Neural-network predictions for possibly hypothetical materials (not simulated directly)

formula; symmetry; system; functional; remark; result
Y2NiPt3; Cmmm; -; ML-r2SCAN meta-GGA; -; Drude plasma frequency 3.8 eV
AgGa3As2Te2; P-4m2; -; ML-r2SCAN meta-GGA; -; ion-clamped dielectric constant (r²SCAN) 11
NaCoHfS3(100) slab; P21/m; -; ML-r2SCAN+rVV10; -; VBM depth below vacuum 2.8 eV
V2N3; Cmc21; -; ML-r2SCAN meta-GGA; -; electrical resistivity at 300 K 91 μΩ-cm
VBi/a-HfO2 stack; -; -; ML-r2SCAN meta-GGA; a learned potential made the glass; rigid work of separation 0.4 J/m²
orthorhombic NbB(001) contact to cubic Lu2O3(100); -; -; ML-r2SCAN+rVV10 with HSE06 band edges; this method failed a lab check; electron barrier height 1.5 eV
RbTlPtF6; P312; -; ML-r2SCAN meta-GGA; -; effective mass of a hole (m*_h) 12 m₀
SrCuAsO6; P312; -; ML-r2SCAN meta-GGA; -; modulus of rigidity 56 GPa
AgNbO3/KNbO3 on LaAl0.25In0.75O3(001); -; -; an ML model of a dielectric-dependent hybrid + SOC; this method failed a lab check; conduction-band offset (KNbO3 minus AgNbO3) 0.0 eV
a-B66H34 (at.%, density 2.168 g/cm³); -; -; ML-r2SCAN+rVV10; a learned potential made the glass; Young's modulus 285 GPa
beryllium aluminum oxide (BeAl2O4); P-1; aluminum vacancy; ML-DD-RSH-CAM; further charges may be stable; trap level E_t − E_v (0/-) 2.8 eV
BiFeAl2O6; C2/c; -; ML-r2SCAN meta-GGA; -; electron effective mass m* 22 m₀
Cs4Cd2IrBr6Cl5(11-20) slab; R3m; -; ML-r2SCAN+rVV10; -; surface energy σ 0.3 J/m²
Fm-3m Pd(111) on P63/mmc CaIn2P2(10-10), fit 2; -; -; ML-r2SCAN+rVV10 with HSE06 band edges; this method failed a lab check; electron barrier height 1.5 eV
Rb3FrI4; I4/mmm; -; ML-r2SCAN+rVV10; -; estimated VBM–CBM gap 4.2 eV
AlAs0.25P0.75/In0.125Al0.875As on GaAs(001); -; -; ML-HSE06 + SOC; this method failed a lab check; conduction-band offset (In0.125Al0.875As minus AlAs0.25P0.75) 0.4 eV